# Properties predicted by machine learning for possibly hypothetical materials

ErZn₁₂/GaN(0001) Schottky junction by ML-r2SCAN with HSE06 band edges (remark: this method failed a lab check; 4f levels left out) => Schottky barrier height for electrons 1.18 eV
Pt3Zn on 3C-SiC(001) by ML-r2SCAN with HSE06 band edges (remark: this method failed a lab check) => Schottky barrier height for electrons 0.73 eV
YAs on GaN(10-10) by ML-r2SCAN with HSE06 band edges (remark: this method failed a lab check) => Schottky barrier height for electrons 1.06 eV
YPt₂/BeTe(001) Schottky junction by ML-r2SCAN with HSE06 band edges (remark: this method failed a lab check) => Schottky barrier height for electrons 1.55 eV
Ni3Sn4 on O-terminated diamond(110) by ML-r2SCAN with HSE06 band edges (remark: this method failed a lab check) => Schottky barrier height for electrons 3.92 eV
NbC/GaN(0001) Schottky junction by ML-r2SCAN with HSE06 band edges (remark: this method failed a lab check) => Schottky barrier height for electrons 1.14 eV
HfIr₃/c-BN(110) Schottky junction by ML-r2SCAN with HSE06 band edges (remark: this method failed a lab check) => Schottky barrier height for electrons 3.07 eV
NiSi₂/GaN(0001) Schottky junction by ML-r2SCAN with HSE06 band edges (remark: this method failed a lab check) => Schottky barrier height for electrons 0.53 eV
La5Si3 on H-terminated diamond(001) by ML-r2SCAN with HSE06 band edges (remark: this method failed a lab check) => Schottky barrier height for electrons 3.49 eV
ZrVSi/β-Ga₂O₃(100) Schottky junction by ML-r2SCAN with HSE06 band edges (remark: this method failed a lab check) => Schottky barrier height for electrons 0.14 eV
ZrRu/O-terminated diamond(111) Schottky junction by ML-r2SCAN with HSE06 band edges (remark: this method failed a lab check) => Schottky barrier height for electrons 3.98 eV
Zr₅Si₃/c-BN(110) Schottky junction by ML-r2SCAN with HSE06 band edges (remark: this method failed a lab check) => Schottky barrier height for electrons 2.92 eV
Sr₅Si₃/diamond(111) Schottky junction by ML-r2SCAN with HSE06 band edges (remark: this method failed a lab check) => Schottky barrier height for electrons 3.88 eV
Ir₂P/c-BN(001) Schottky junction by ML-r2SCAN with HSE06 band edges (remark: this method failed a lab check) => Schottky barrier height for electrons 3.34 eV
TaSn₂/diamond(100) Schottky junction by ML-r2SCAN with HSE06 band edges (remark: this method failed a lab check) => Schottky barrier height for electrons 4.11 eV
WIr/InGaAs₂(001) Schottky junction by ML-r2SCAN with HSE06 band edges (remark: this method failed a lab check) => Schottky barrier height for electrons 0.01 eV